Estimated by a model fitted to DFT

surrogate HSE06 gives a nearest-neighbor pair of a nickel atom at an interstitial site and a fluorine interstitial in germanium a E_B (neutral) of 0.27 eV.
ML-estimated HSE06 gives a nearest-neighbor pair of Sc at a Ga site and Na on the Ga site in wurtzite GaN a binding energy (positive if they attract) (Na_Ga(-2) + Sc_Ga(0) → Na_Ga–Sc_Ga(-2)) of 0.02 eV.
estimated HSE06 gives C on La's site next to a vacancy of La in A-type La2O3 a binding energy of the -6 complex of -0.6 eV.
estimated HSE06 gives Be on Ga's site next to Mo on Ga's site in β-Ga2O3 a binding energy with pair and constituents neutral of 2.5 eV.
surrogate HSE06 predicts that a Ge_C substitution next to an O_i interstitial in zinc-blende SiC has a binding energy for all-neutral constituents of -0.08 eV.
ML-HSE06 predicts that the nearest-neighbour pair of a single Si vacancy and B at a site normally held by Si in α-quartz SiO2 has a binding energy (positive if they attract) (B_Si(+1) + v_Si(0) → B_Si–v_Si(+1)) of 2.02 eV.
ML-HSE06 gives interstitial O beside Sr substituting for In in bixbyite In2O3 a binding energy (positive if they attract) (Sr_In(-1) + O_i(0) → Sr_In–O_i(-1)) of 0.43 eV.
surrogate HSE06 predicts that the first-neighbour pair formed by B at a site normally held by Ga and the Mo_Ga substitutional defect in zinc-blende GaAs has a complex binding energy with E_F at mid-gap of 0.05 eV.
ML-HSE06 predicts that Ba on the Zr site paired with Ca at a Zr site in monoclinic ZrO2 has a pair binding energy for a Fermi level at the host's own trapped hole's level of 1.28 eV.
ML-predicted HSE06 predicts that Fe replacing a Hf atom beside a C_Hf substitution in HfZrO4 (Pc) (an ordered alloy) has an energy lowering upon pairing, C_Hf(0) + Fe_Hf(-1) → C_Hf–Fe_Hf(-1) of 0.36 eV.
ML-predicted HSE06 predicts that La on Al's site next to Se on O's site in α-Al2O3 has a binding energy associated with La_Al(0) + Se_O(+1) → La_Al–Se_O(+1) of 0.79 eV.
estimated HSE06 predicts that the Mg_Si-Cl_i complex in orthorhombic Si2N2O has a binding energy (positive if they attract) (Fermi level at the valence band's top) of 1.08 eV.
ML-HSE06 gives Be occupying one Si site as a nearest neighbour of the H_i defect in beta-Si3N4 a binding energy (positive if they attract) (Fermi level at the valence band's top) of 0.92 eV.
estimated HSE06 predicts that a complex of the Cr_i defect and Sn occupying one Ge site at nearest-neighbour separation in zinc-blende SiGe (an ordered alloy) has a binding energy when E_F lies at mid-gap of 0.12 eV.
ML-estimated HSE06 gives Hf on the Ga sublattice and the H interstitial side by side in In0.5Ga0.5As, with In and Ga in alternate (001) planes (the real alloy is mostly random) an association energy for Hf_Ga(+1) + H_i(+1) → Hf_Ga–H_i(+2) of -0.19 eV.
ML-HSE06 gives the As_Ti-Zr_Ti complex in rutile TiO2 a binding energy (attraction positive) for As_Ti(+1) + Zr_Ti(0) → As_Ti–Zr_Ti(+1) of 0.01 eV.